Estimates for ideal, clean interfaces

## Be(10-10)/Sc3InN(100)
ML-estimated r2SCAN+rVV10 results
work of separation W_sep: 2.62 J/m^2

## TaO2(110)/BiOCl(001)
ML-estimated r2SCAN+rVV10 results
remark: this method failed a lab check: work of separation
work of separation W_sep: 0.64 J/m^2

## Ag(111)/hexagonal Si3N4(0001)
ML-estimated r2SCAN+rVV10 results
remark: this method failed a lab check: work of separation
work of separation W_sep: 1.45 J/m^2

## Sb2Te(0001)/SrMg2Sb2(0001)
ML-estimated r2SCAN+rVV10 results
remark: this method failed a lab check: work of separation
work of separation W_sep: 0.37 J/m^2

## YNiBi(110)/KBr(100)
ML-estimated r2SCAN+rVV10 results
work of separation W_sep: 0.42 J/m^2

## Fm-3m SrF2(110) on Cmcm BaCu4S3(011)
ML-estimated r2SCAN+rVV10 results
work of separation W_sep: 0.44 J/m^2

## MgCO3(10−14) covered by K(110)
ML-estimated r2SCAN+rVV10 results
remark: this method failed a lab check: a work of adhesion's change between two substrates
work of separation W_sep: 0.53 J/m^2

## BiTi8O7(010)/SrPd2(100)
ML-estimated r2SCAN+rVV10 results
work of separation W_sep: 1.94 J/m^2

## YF3(010) covered by AgMg(110)
ML-estimated r2SCAN+rVV10 results
remark: this method failed a lab check: a work of adhesion's change between two substrates
work of separation W_sep: 0.37 J/m^2

## Hf5Si3(0001)/K2O(111)
ML-estimated r2SCAN+rVV10 results
remark: this method failed a lab check: work of separation
work of separation W_sep: 2.17 J/m^2

## CaF2(110)/cubic PbTiO3(110)
ML-estimated r2SCAN+rVV10 results
work of separation W_sep: 1.22 J/m^2

## PbO(001) covered by Ni(111)
ML-estimated r2SCAN+rVV10 results
remark: this method failed a lab check: a work of adhesion's change between two substrates
work of separation W_sep: 1.13 J/m^2

## hexagonal YSi2(10-10)/CuGaTe2(110)
ML-estimated r2SCAN+rVV10 results
remark: this method failed a lab check: work of separation
work of separation W_sep: 0.82 J/m^2

## I4/mmm TiGa3(001) on Fm-3m Mg2Ge(111)
ML-estimated r2SCAN+rVV10 results
remark: this method failed a lab check: work of separation
work of separation W_sep: 1.52 J/m^2

## Fm-3m Ni(111) on P63/mmc AgAlO2(11-20)
ML-estimated r2SCAN+rVV10 results
remark: this method failed a lab check: work of separation
work of separation W_sep: 1.74 J/m^2

## Mo(100)/B(01-12)
ML-estimated r2SCAN+rVV10 results
remark: this method failed a lab check: work of separation
work of separation W_sep: 4.88 J/m^2